However they are worded, all statements below give machine-learned estimates of the named method's results, not calculations or measurements. Some random noise has been added.

According to ML-predicted r2SCAN, the dopant segregation energy (best interface site relative to the semiconductor interior, negative if the interface is preferred) for the CoSi2/Si(111) interface with a single O interstitial (remark: an idealized interface) equals -0.36 eV.
Within ML-predicted r2SCAN, the bulk-to-interface segregation energy for substitutional Se located at the Si(111)/MoAl5 boundary (remark: an idealized interface) comes to -1.2 eV.
Here the segregation energy (final minus initial energy as the dopant leaves the semiconductor interior for the best interface site) for the EuSi2/SiGe(001) heterointerface hosting Sc at an interstitial site (remark: an idealized interface) is given by ML-predicted r2SCAN as -2.0 eV.
Going by ML-predicted r2SCAN+rVV10, the work of separation for a layer of Rh(001) on a substrate of ZrO2(100) (polar orthorhombic hafnia structure) with 0.92 ML of H sandwiched between them (remark: this method failed a lab check: a work of adhesion's change between two substrates) should be 1.1 J/m2.
Within the ML-predicted r2SCAN+rVV10 approximation, the interfacial work of separation for an interface holding a sheet density of 8.9e14 H atoms per cm² between Ir(111) and tetragonal zirconia-type HfO2(101) (remark: this method failed a lab check: a work of adhesion's change between two substrates) takes the value 0.9 J/m².
We consider substitutional C on the N site as a nearest neighbour of one Li atom in an interstitial position in wurtzite GaN, for which the ML-predicted HSE06 neutral binding energy (referenced to the two isolated neutral defects, positive if pairing is favoured) is 3.26 eV.
The ML-predicted r2SCAN prediction for the segregation energy (dopant energy at the best interface site minus that inside the semiconductor) of the Ag_i defect sitting between the Ca (fcc) film and the Si(001) surface (remark: an idealized interface) is -3.4 eV.
